formula & symmetry & method & estimated onset above band gap [eV] \\
\hline
C2Na3Se6U & C2/m & ML-r2SCAN+rVV10 shifted to the HSE06 gap & 0.11 \\
ordered K$_{1.5}$Rb$_{4.5}$AtBr$_{0.25}$Cl$_{0.75}$O$_{2}$ & Pmm2, #25 & ML-r2SCAN+rVV10 shifted to the HSE06 gap & 0.29 \\
BaLaCoO$_{4}$ & P2$_{1}$2$_{1}$2$_{1}$, #19 & ML-r2SCAN+U shifted to the HSE06 gap & 0.04 \\
Ba$_{2}$OsO$_{5}$(OH) & Cm, #8 & ML-r2SCAN shifted to the HSE06 gap & 0.12 \\